ML estimates for known or invented materials (not calculations)

Crystal; Space group; Method; Remark; Result
TiTaMn; Imma, No. 74; ML-r2SCAN; -; B_0 135 GPa
Zn0.5625Cd0.4375S0.75Te0.25/GaAs interface on Si0.75Ge0.25(001); -; ML-HSE06+SOC; this method failed a lab check; barrier height for holes going from Zn0.5625Cd0.4375S0.75Te0.25 to GaAs -0.63 eV